# Estimates from a network trained on simulations

ML-HSE06 run on KCaZrF7 [Cmcm], (150) surface, from the bulk band edges finished: ionization energy = 10.13 eV
ML-HSE06 run on Ba2PbAmO6 [P-1, No. 2], (001) facet, from the bulk band edges finished: ionization energy = 4.21 eV
ML-HSE06 run on CuNb2F12 [P-1, No. 2], (100) facet, from the bulk band edges finished: ionization energy = 10.77 eV
ML-HSE06 run on BaGa2As2O7 [Pnma, No. 62], (001) facet, from the bulk band edges finished: ionization energy = 6.38 eV
ML-r²SCAN run on DyInO3 [P63cm], (10-10) surface, from the bulk band edges (remark: 4f levels left out) finished: ionization energy = 5.69 eV
ML-HSE06 run on K2Cr(SO4)2·6H2O [P21/c], (010) surface, from the bulk band edges finished: ionization energy = 4.81 eV
ML-HSE06 run on SrYInTe4 [P2_1/m, No. 11], (10-1) facet, from the bulk band edges finished: ionization energy = 4.70 eV
ML-HSE06 run on In3PSe2S [Pmn2_1, No. 31], (010) facet, from the bulk band edges finished: ionization energy = 6.18 eV
ML-r²SCAN run on TlNO2 [P3_121, No. 152], (01-12) facet, from the bulk band edges finished: ionization energy = 5.57 eV
ML-HSE06 run on Ba4Zn(CN2)4Br2 [P2_1/c, No. 14], (001) facet, from the bulk band edges finished: ionization energy = 5.56 eV
ML-r²SCAN run on Na2Mg3B4Mo8O34 [P-1, No. 2], (1-12) facet, from the bulk band edges finished: ionization energy = 8.20 eV
ML-HSE06 run on Ag2HgSnS4 [I-42m], (110) surface, from the bulk band edges finished: ionization energy = 6.42 eV
ML-HSE06 run on K2FeNp3O12 [P-1], (010) surface, from the bulk band edges finished: ionization energy = 6.15 eV
ML-HSE06 run on FrCsSn2Cl6 [P6_3/mmc, No. 194], (10-10) facet, from the bulk band edges finished: ionization energy = 5.32 eV
ML-HSE06 run on TiCr2Te2O10 [P-1, No. 2], (001) facet, from the bulk band edges finished: ionization energy = 6.26 eV
ML-r²SCAN run on CsInP2O7 [P2_1/c, No. 14], (112) facet, from the bulk band edges finished: ionization energy = 7.61 eV
ML-r²SCAN run on tetragonal Al2S3, (112) facet, from the bulk band edges finished: ionization energy = 6.45 eV
ML-r²SCAN run on KTl2PaF8 [I-4m2, No. 119], (310) facet, from the bulk band edges finished: ionization energy = 7.12 eV
ML-r²SCAN run on Sc2Cr3O12 [Fmm2, No. 42], (100) facet, from the bulk band edges finished: ionization energy = 8.47 eV
ML-r²SCAN run on RbNiIO6 [P312, No. 149], (11-20) facet, from the bulk band edges finished: ionization energy = 7.34 eV
ML-HSE06 run on BaCdS2 [Pmn2_1, No. 31], (100) facet, from the bulk band edges finished: ionization energy = 5.39 eV
ML-HSE06 run on Ba2ZnF6 [I4/mmm, No. 139], (110) facet, from the bulk band edges finished: ionization energy = 8.46 eV
ML-HSE06 run on BaMo3O10 [P21/c], (001) surface, from the bulk band edges finished: ionization energy = 8.10 eV
ML-HSE06 run on CaLa2MoO6 [P21/c], (010) surface, from the bulk band edges finished: ionization energy = 4.25 eV